Estimated by a model fitted to DFT

Q: What does estimated r2SCAN+rVV10 give for BaNiF6(11-20) (R-3m)/BAsO4(100) (I-4)?
A: The work of separation is 0.09 J/m2.

Task: estimate the estimated r2SCAN+rVV10 result for Pm-3m HoMg(110) on C2/c Cu6Sn5(001).
Answer: work of separation 2.59 J/m2

Task: estimate the estimated r2SCAN+rVV10 result for Ni3P(110) (I-4)/Ir(111) (Fm-3m).
Answer: work of separation 3.54 J/m2

Q: What does estimated r2SCAN+rVV10 give for Y2BiO2(001) (I4/mmm)/FeB(210) (Pnma)?
A: The work of separation is 2.71 J/m2.

Q: What does estimated r2SCAN+rVV10 give for Rb2Te(111) (Fm-3m)/ZrO2(111) (Fm-3m)?
A: The work of separation is 0.26 J/m2.

Q: What does estimated r2SCAN+rVV10 give for Y2C3(100) (I-43d)/Cu2CdGeSe4(001) (I-42m) (remark: this method failed a lab check: work of separation)?
A: The work of separation is 2.19 J/m2.

Q: What does estimated r2SCAN+rVV10 give for I4/mmm TaNi2(112) on I-42d CuAlTe2(110) (remark: this method failed a lab check: work of separation)?
A: The work of separation is 2.41 J/m2.

Q: What does estimated r2SCAN+rVV10 give for Pnma LaAsTe(101) on Immm Rb2PtS2(011)?
A: The work of separation is 0.37 J/m2.

Task: estimate the estimated r2SCAN+rVV10 result for MgPd(110) (Pm-3m)/BaTe3(001) (P-421m) (remark: this method failed a lab check: work of separation).
Answer: work of separation 1.29 J/m2

Q: What does estimated r2SCAN+rVV10 give for YIr2(100) (Fd-3m)/TiIr3(110) (Pm-3m)?
A: The work of separation is 4.42 J/m2.

Q: What does estimated r2SCAN+rVV10 give for HfH2(112) (I4/mmm)/Al2O3(0001) (R-3c) (remark: this method failed a lab check: work of separation)?
A: The work of separation is 1.91 J/m2.

Q: What does estimated r2SCAN+rVV10 give for Y3Ge5(010) (Fdd2)/CdCl2(0001) (R-3m) (remark: this method failed a lab check: work of separation)?
A: The work of separation is 0.37 J/m2.